Surrogate-model predictions

crystal; functional; remark; interfacial work of separation [J/m2]
MgO2H2(0001) [P-3m1]/Sr3V2O8(0001) [R-3m] stack; ML-estimated r2SCAN+rVV10; -; 1
MoTe2(001) [P2_1/m]/TbZn(100) [Pm-3m] stack; ML-estimated r2SCAN+rVV10; -; 1.9
Sr2TiO4(001) [I4/mmm]/KNbO3(100) [Amm2] stack; ML-estimated r2SCAN+rVV10; -; 0.6
Cmcm Pd3S(001) on P-3m1 PtTe2(0001); ML-estimated r2SCAN+rVV10; -; 1.7
Cu(111) [Fm-3m]/GaSe(0001) [P6_3/mmc] stack; ML-estimated r2SCAN+rVV10; this method failed a lab check: work of separation; 0.6
MgAg(110) [Pm-3m]/Bi(0001) [R-3m] stack; ML-estimated r2SCAN+rVV10; -; 0.8
PtSn2(110) [Fm-3m]/CdZnTe2(100) [P-4m2] [zincblende (110)] stack; ML-estimated r2SCAN+rVV10; this method failed a lab check: work of separation; 0.6
I4/mcm Mo2B(211) on I4/mmm OsAl2(101); ML-estimated r2SCAN+rVV10; this method failed a lab check: work of separation; 4
TmTl(110) [Pm-3m]/Bi2Se3O10(100) [C2/c] stack; ML-estimated r2SCAN+rVV10; this method failed a lab check: work of separation; 3.1
V8N(100) [P4_2/mnm]/RuAl(100) [Pm-3m] stack; ML-estimated r2SCAN+rVV10; -; 7.1
Ru2B3(10-10) [P6_3/mmc]/In(101) [I4/mmm] stack; ML-estimated r2SCAN+rVV10; -; 2.3
Al(100) [Fm-3m]/Co2Al9(001) [P2_1/c] stack; ML-estimated r2SCAN+rVV10; -; 2.7
P6/mmm TiB2(10-12) on R3m ZrCl2(0001); ML-estimated r2SCAN+rVV10; this method failed a lab check: work of separation; 0.5
TiN(100) [Fm-3m]/Sb(0001) [R-3m] stack; ML-estimated r2SCAN+rVV10; -; 0.6
Pmmn Cu3Sn(100) on Fm-3m Cs2GeF6(111); ML-estimated r2SCAN+rVV10; this method failed a lab check: work of separation; 0.2
Fm-3m CaF2(111) on P-3m1 Ba5Ta4O15(0001); ML-estimated r2SCAN+rVV10; -; 0.4